trigonal Pt$_2$CS$_2$(0001) in P$\bar{3}$m1, #164 | ML-r2SCAN+rVV10 | vacuum work function: 5.74 eV
CaAl2Se4 in Fddd, neutral Al vacancy, Al-rich | ML-DFT (r2SCAN) | formation energy: 4.94 eV
monoclinic RbBaPS$_4$ in P2$_1$/m, #11 | ML-r2SCAN+rVV10 | electron effective mass: 0.84 m_e
a-Mg$_{16.9}$Si$_{15.3}$Al$_{8.1}$O$_{59.7}$ | ML-DFT (r2SCAN) (remark: a learned potential made the glass) | per-atom formation energy: -2.97 eV/atom
tetragonal Ba$_2$GeO$_4$(103) in I4/mmm, #139 | ML-DFT (r2SCAN) | ionisation energy: 4.47 eV
amorphous Si82B18 oxide | ML-r2SCAN+rVV10 (remark: a learned potential made the glass) | density (d): 2.14 g cm⁻³
hexagonal Ga$_3$O$_3$N in P6$_3$/m, #176 | ML-r2SCAN, quasi-harmonic to first order | r2SCAN-calculated average linear thermal expansivity at room temperature: 2.1 ppm/°C
K(110) on top of CaWO$_4$(112) (scheelite type) | ML-r2SCAN+rVV10 with HSE06 band edges | barrier height Φ$_{Bn}$: 0.37 eV